Surrogate-model predictions

CuAu-I ordered InGaAs2 [P-4m2], Fe on Ga's site next to Si on Ga's site, an ordered alloy by ML-predicted HSE06 (remark: shallow levels aren't counted) -> distance of the +1/0 level below the conduction band 0.55 eV
3C-SiC, S_C-Mn_i pair by ML-estimated HSE06 (remark: shallow levels aren't counted) -> transition level above valence band (+3/+2) 0.76 eV
rutile GeO2, Cl on O's site next to Sn on Ge's site by surrogate HSE06 -> binding energy of the complex formed via Cl_O(+1) + Sn_Ge(0) → Cl_O–Sn_Ge(+1) -0.2 eV
rutile SnO2, calcium in place of one tin atom next to an extra, interstitial hydrogen atom by ML-predicted HSE06 -> binding energy (attraction positive) for Ca_Sn(-1) + H_i(+1) → Ca_Sn–H_i(0) 1.13 eV
cubic BAs, Hf at a site normally held by B with Li at a site normally held by B as its nearest neighbour by ML-HSE06 -> neutral-state association energy 2.17 eV
wurtzite AlN [P63mc], complex of a La atom occupying an Al site and a S_N substitution by ML-predicted HSE06 -> Fermi-level-dependent binding energy at the conduction band's bottom 0.23 eV
zinc-blende InP, V_P defect paired with one C atom in an interstitial position at nearest-neighbour distance by estimated HSE06 (remark: shallow levels aren't counted) -> 0/-1 ionization level above the VBM 1.15 eV
orthorhombic Si2N2O, substitutional Li on the Si sublattice beside substitutional C on the N sublattice by surrogate HSE06 (remark: shallow levels aren't counted) -> CBM-referenced depth of ε(+2/+1) 5.69 eV